Approximate values from a learned model for real and hypothetical materials

Sr4GeSiS8(0 0 1) surface in Pmc2_1, #26 by ML-r2SCAN+rVV10 → predicted surface gap 2.8 eV
TlYTe2 in R-3m, (10-110) surface by ML-r2SCAN+rVV10 → predicted surface gap 0.7 eV
GdAc3I4O4(1 1 2) surface in Pnn2, #34 by ML-DFT (r2SCAN) → predicted surface gap 2.8 eV
Tb2Te2S(0001) surface in R-3m, #166 by ML-r2SCAN+rVV10 (remark: 4f levels left out) → predicted surface gap 1.0 eV